Output of a DFT surrogate for real and hypothetical materials

We ran ML-DFT-HSE06 on the (102) surface of Y2MoSiO8 (space group I-4) (from the bulk band edges) and found that its IP is 8.01 eV. We ran ML-DFT-HSE06 on monoclinic V2GaK3O8(40-3) (space group C2, No. 5) (from the bulk band edges) and found that its IP is 7.77 eV. When monoclinic LaNbP2O8(101) (space group C2, No. 5) (from the bulk band edges) is calculated with ML-r2SCAN+U, the IP is 5.22 eV. When cubic CrInF6(110) (space group Fm-3m, No. 225) (from the bulk band edges) is calculated with ML-r2SCAN+U, the IP is 9.23 eV. When tetragonal Mg2Cu2O3(110) (space group I41/amd, No. 141) (from the bulk band edges) is calculated with ML-DFT-HSE06, the IP is 4.78 eV. We ran ML-r2SCAN+rVV10 on orthorhombic BeMg2TeS2(110) (space group Cmc21, No. 36) (from the bulk band edges) and found that its IP is 6.28 eV. When monoclinic titanium tetrafluoride(001) (space group P21/c, No. 14) (from the bulk band edges) is calculated with ML-DFT-HSE06, the IP is 12.06 eV. We ran ML-r2SCAN+rVV10 on monoclinic C15H13N5O2(001) (space group Pc, No. 7) (from the bulk band edges) and found that its IP is 5.50 eV. When tetragonal In3CuAs2Se2(114) (space group P-4m2, No. 115) (from the bulk band edges) is calculated with ML-DFT-HSE06, the IP is 5.28 eV. When orthorhombic SnAg2BaS4(010) (space group I222, No. 23) (from the bulk band edges) is calculated with ML-DFT-r2SCAN, the IP is 5.06 eV. We ran ML-DFT-r2SCAN on the (2-21) surface of Ca4ZrN4 (space group P-1) (from the bulk band edges) and found that its IP is 2.70 eV. We ran ML-DFT-HSE06 on cubic Cu5O10As2(100) (space group F-43m, No. 216) (from the bulk band edges) and found that its IP is 7.60 eV. We ran ML-DFT-HSE06 on monoclinic C2H2KN9(100) (space group P21/c, No. 14) (from the bulk band edges) and found that its IP is 6.66 eV. We ran ML-DFT-r2SCAN on orthorhombic VNa2O2F3(101) (space group Pnma, No. 62) (from the bulk band edges) and found that its IP is 7.19 eV. We ran ML-DFT-HSE06 on monoclinic ScGdNaKS4(100) (space group P21/m, No. 11) (from the bulk band edges) and found that its IP is 4.73 eV. We ran ML-DFT-HSE06 on the (001) surface of Sr4As2O (space group I4/mmm) (from the bulk band edges) and found that its IP is 3.72 eV. We ran ML-r2SCAN+U on monoclinic NbNa3F6(102) (space group P21/c, No. 14) (from the bulk band edges) and found that its IP is 3.90 eV. We ran ML-DFT-HSE06 on monoclinic Ni4Gd2Li2P2O13(20-1) (space group P21, No. 4) (from the bulk band edges) and found that its IP is 6.65 eV. When cubic AlIrTiMg(331) (space group F-43m, No. 216) (from the bulk band edges) is calculated with ML-DFT-HSE06, the IP is 3.93 eV. We ran ML-DFT-r2SCAN on rhombohedral Sn3WP6O24(01-15) (space group R3, No. 146) (from the bulk band edges) and found that its IP is 9.02 eV. We ran ML-DFT-HSE06 on the (100) surface of NaPdAuF6 (space group P42nm) (from the bulk band edges) and found that its IP is 8.49 eV. We ran ML-DFT-HSE06 on rhombohedral ordered Cs0.2K0.5Rb0.3F(0001) (space group R-3m, No. 166) (from the bulk band edges) and found that its IP is 6.21 eV. When monoclinic MnBa2O3(001) (space group C2/c, No. 15) (from the bulk band edges) is calculated with ML-DFT-HSE06, the IP is 4.21 eV. We ran ML-DFT-HSE06 on the (131) surface of Ca3IBr5 (space group Cmmm) (from the bulk band edges) and found that its IP is 7.26 eV. When monoclinic V2Ni2BeO8(111) (space group Cm, No. 8) (from the bulk band edges) is calculated with ML-r2SCAN+U, the IP is 7.55 eV. We ran ML-DFT-r2SCAN on orthorhombic MgBaLiKP2(100) (space group Pmma, No. 51) (from the bulk band edges) and found that its IP is 2.95 eV. We ran ML-DFT-r2SCAN on orthorhombic CrGaMgO4(001) (space group Imma, No. 74) (from the bulk band edges) and found that its IP is 6.35 eV. When monoclinic zinc pyrophosphate(11-1) (space group C2/m, No. 12) (from the bulk band edges) is calculated with ML-DFT-HSE06, the IP is 9.67 eV. We ran ML-r2SCAN+U on orthorhombic lead aluminate(011) (space group Cmcm, No. 63) (from the bulk band edges) and found that its IP is 6.95 eV. We ran ML-DFT-HSE06 on the (0001) surface of SrZn2As2 (space group P-3m1) (from the bulk band edges) and found that its IP is 4.79 eV. We ran ML-DFT-HSE06 on the (011) surface of BaY2BeO5 (space group Pnma) (from the bulk band edges) and found that its IP is 5.51 eV. When the (101) surface of LiTl2ZnAlS4 (space group C222) (from the bulk band edges) is calculated with ML-DFT-HSE06, the IP is 5.72 eV.